Surrogate-model predictions

Im-3m Mo(110) on P63/mmc BN(0001) by surrogate r²SCAN+rVV10 (remark: this method failed a lab check: work of separation) -> W_sep 1.15 J m-2
RbDyO2(10-14) (R-3m) with a HoRh(111) (Pm-3m) overlayer by surrogate r²SCAN+rVV10 (remark: this method failed a lab check: work of separation) -> W_sep 1.21 J m-2
AlAs(111)A (F-43m) with a Bi(0001) (R-3m) overlayer by surrogate r²SCAN+rVV10 (remark: this method failed a lab check: work of separation) -> W_sep 0.63 J m-2
MoTe2(0001) (P6_3/mmc) with a Tl(10-11) (P6_3/mmc) overlayer by surrogate r²SCAN+rVV10 (remark: this method failed a lab check: work of separation) -> W_sep 0.52 J m-2
Im-3m Nb(100) on R-3m BaSiF6(11-20) by surrogate r²SCAN+rVV10 (remark: this method failed a lab check: work of separation) -> W_sep 0.73 J m-2
BeO(0001)A (P6_3mc) with a FeSn(0001) (P6/mmm) overlayer by surrogate r²SCAN+rVV10 (remark: this method failed a lab check: work of separation) -> W_sep 2.76 J m-2
Ta3AlC2(0001) (P6_3/mmc) with a Pr(0001) (P6_3/mmc) overlayer by surrogate r²SCAN+rVV10 -> W_sep 3.26 J m-2
NaH(100) (Fm-3m) with a BaSnF6(10-10) (R-3) overlayer by surrogate r²SCAN+rVV10 -> W_sep 0.37 J m-2
P-6m2 WC(10-10) on P63/mmc Co(10-11) by surrogate r²SCAN+rVV10 -> W_sep 4.98 J m-2
Pd(001) deposited on quartz-structured GeO2(0001) by surrogate r²SCAN+rVV10 (remark: this method failed a lab check: a work of adhesion's change between two substrates) -> W_sep 0.55 J m-2
Pt(111) (Fm-3m) with an InBi(001) (P4/nmm) overlayer by surrogate r²SCAN+rVV10 -> W_sep 1.72 J m-2
Tl(0001) on ZrO2(001) (baddeleyite structure) by surrogate r²SCAN+rVV10 (remark: this method failed a lab check: a work of adhesion's change between two substrates) -> W_sep 0.49 J m-2
Bi2GeO5(100) (Cmc2_1) with a Pt3Si(10-1) (C2/m) overlayer by surrogate r²SCAN+rVV10 (remark: this method failed a lab check: work of separation) -> W_sep 1.77 J m-2
P63mc BeO(10-10) on P42/mnm MgF2(110) by surrogate r²SCAN+rVV10 -> W_sep 0.64 J m-2
Pt(001) on ZrC(110) (rock salt structure) by surrogate r²SCAN+rVV10 (remark: this method has passed no lab check, and failed one on pairs that react) -> W_sep 4.92 J m-2
Ti5Si3(10-10) (P6_3/mcm) with a Ta6S(10-1) (C2/c) overlayer by surrogate r²SCAN+rVV10 -> W_sep 4.28 J m-2
CaO2(001) (I4/mmm) with a GaAs(111)B (F-43m) overlayer by surrogate r²SCAN+rVV10 -> W_sep 1.1 J m-2
Ta3B2(110) (P4/mbm) with a Lu(10-10) (P6_3/mmc) overlayer by surrogate r²SCAN+rVV10 -> W_sep 4.44 J m-2
ZnTe(111)B (F-43m) with a VTc(111) (Pm-3m) overlayer by surrogate r²SCAN+rVV10 (remark: this method failed a lab check: work of separation) -> W_sep 2.5 J m-2
Si(100) (Fd-3m) with an YSb(100) (Fm-3m) overlayer by surrogate r²SCAN+rVV10 (remark: this method failed a lab check: work of separation) -> W_sep 1.29 J m-2
BaZnF4(110) (Cmc2_1) with a Zr5Te6(10-10) (P-3m1) overlayer by surrogate r²SCAN+rVV10 (remark: this method failed a lab check: work of separation) -> W_sep 0.75 J m-2
GaN(11-20) (P6_3mc) with a CaCO3(10-11) (R-3c) overlayer by surrogate r²SCAN+rVV10 -> W_sep 0.95 J m-2
Fm-3m Ag(111) on Fm-3m NiSi2(110) by surrogate r²SCAN+rVV10 -> W_sep 1.97 J m-2
Sr2TiO4(001) (I4/mmm) with a WO3(001) (P4/nmm) overlayer by surrogate r²SCAN+rVV10 -> W_sep 0.44 J m-2
RuO2(100) (P4_2/mnm) with a Ti3B4(001) (Immm) overlayer by surrogate r²SCAN+rVV10 -> W_sep 5.11 J m-2
Pm-3m NdHg(110) on Pm-3m SrTiO3(110) by surrogate r²SCAN+rVV10 (remark: this method failed a lab check: work of separation) -> W_sep 1.97 J m-2
FeAs2(001) (Pnnm) with a B6As(01-12) (R-3m) overlayer by surrogate r²SCAN+rVV10 -> W_sep 3.31 J m-2
Pm-3m ScPt3(111) on Pm-3m ThRh3(100) by surrogate r²SCAN+rVV10 -> W_sep 3.98 J m-2
CuS(0001) (P6_3/mmc) with an YbPd(110) (Pm-3m) overlayer by surrogate r²SCAN+rVV10 -> W_sep 2.47 J m-2
Y(0001) deposited on MgTiO3(10−14) by surrogate r²SCAN+rVV10 (remark: this method failed a lab check: a work of adhesion's change between two substrates) -> W_sep 1.93 J m-2
Fm-3m Yb(100) on P-6m2 ZrTe(10-10) by surrogate r²SCAN+rVV10 -> W_sep 1.63 J m-2
ScAl3(111) (Pm-3m) with a LaPb3(100) (Pm-3m) overlayer by surrogate r²SCAN+rVV10 -> W_sep 1.67 J m-2